Approximate values: calculated results with some random noise added.

Note that the approximate hybrid DFT (HSE06) binding energy (positive = bound) for C(O)[+4] + N(O)[-1] ⇌ (C(O)-N(O))[+3] for the carbon-nitrogen pair (C(O)–N(O)) in c-indium sesquioxide (remark: the host may rearrange around C_O(+4)) is 3.35 eV.
This section concerns the interface of Ge on Si(001), whose conduction band step from Si to Ge in approximate DFT (r2SCAN) is 0.2 eV.
Modelling Pb in place of Ge or Si at the interface of Si0.75Ge0.25 on Si(001) (1.69×10¹⁴ per cm²) (remark: the alloy is an ordered stand-in) with approximate DFT (r2SCAN), one finds that the segregation energy E_seg from the Si0.75Ge0.25 interior is 0.0 eV.
[approximate DFT (r2SCAN)] The E_mig along [0 1 0] for Ge migration by the interstitial mechanism in YF3 (Pnma, orthorhombic, charge +4) is about 1.7 eV.
Density functional theory with approximate hybrid DFT (HSE06) puts the migration energy (Em) for three-dimensional transport for interstitial bromine (Br(i)) diffusion in elemental silicon (q=+1) (remark: The program warned of excitonic_instability at the lowest form or on the highest hop, so an electronic state may not be the lowest; At the highest saddle the closed shell isn't the lowest electronic state; If the spin changes on the way, to 2 unpaired electrons, the barrier in r2SCAN in the smaller cell could be as low as 1.60 eV) at 2.71 eV.
Using approximate r2SCAN with hybrid band edges, we find that the valence band offset (barrier for holes) for a film of amorphous LaO1.29N0.14 on 4H-SiC (remark: a learned potential made the glass) is about 0.65 eV.
The binding energy (positive = bound) for Nb(Hf)[+1] + Vac(Hf)[0] ⇌ (Nb(Hf)-Vac(Hf))[+1] for the niobium-vacancy pair (Nb(Hf)–Vac(Hf)) in baddeleyite-type hafnium dioxide (remark: the host may rearrange around Nb_Hf–v_Hf(+1); Nb_Hf–v_Hf can rearrange into a lower defect; the host may rearrange around v_Hf(0)), according to approximate PBE0, is about 0.51 eV.
In approximate PBE0, the charge-state transition level (0/-1) referenced to the VBM associated with the germanium-hafnium pair (Ge(Al)–Hf(Al)) in aluminium nitride is 5.0 eV.
Within approximate r2SCAN (Ansatz, on VASP's structure, k points: 4, spin orbit: False), the shift in the Schottky barrier for electrons for Sn for Si in plane 4 (site 1, with 4 Si as neighbours) at a contact of amorphous Zr0.50Si0.50 on Si, sample 2 comes to about 0.08 eV.
Within approximate r2SCAN+rVV10 with HSE06 band edges, the Schottky barrier height for holes for Pnma SnS (100) covered by Fm-3m Cu (111) (remark: this method failed a lab check: a barrier's change between two metals on one substrate) comes to 0.88 eV.
Based on approximate HSE06+SOC, the conduction band step from the first layer to the second layer for In0.6875Al0.3125As0.75P0.25/InP on InP(001) is estimated at -0.16 eV.
Our approximate hybrid DFT (HSE06) estimate of the charge-state transition level (+1/0) under the CBM for the arsenic-oxygen pair (As(C)–O(C)) in diamond (carbon) (remark: As_C–O_C(0) has rearranged away from the named sites) is 3.27 eV.
Method: approximate DFT (r2SCAN); property: free energy of grain boundary segregation; structure: the N impurity in HCP Co at T = 700 K; value: -0.45 eV.
For a system consisting of a CF/PbI2 van der Waals heterostructure (remark: this method failed a lab check: barrier for holes), the approximate r2SCAN+rVV10 with HSE06 band edges valence band step from the top layer to the bottom layer is 2.4 eV.
